Surrogate-model predictions

When a Pb(111) coating on PtCoO₂(011̄2) is calculated with estimated r2SCAN+rVV10 (remark: this method has passed no lab check, and failed one on pairs that react), the work of separation is 1.3 J/m². When P63/mmc Ti2InN(10-10) on Cmcm NiB(010) is calculated with estimated r2SCAN+rVV10, the work of separation is 2.3 J/m². When P6₃/mmc Cd(101̄1) grown on P3̄m1 NiTe₂(0001) is calculated with estimated r2SCAN+rVV10, the work of separation is 0.9 J/m². We ran estimated r2SCAN+rVV10 on Fm3̄m La(100) grown on R3̄c LaAlO₃(011̄2) (remark: this method failed a lab check: work of separation) and found that its work of separation is 1.5 J/m². When Fm3̄m Au(100) grown on P4/mmm MnPd(110) is calculated with estimated r2SCAN+rVV10, the work of separation is 3 J/m². When Fm-3m ThN(100) on Pm-3m YAg(110) is calculated with estimated r2SCAN+rVV10, the work of separation is 1.6 J/m².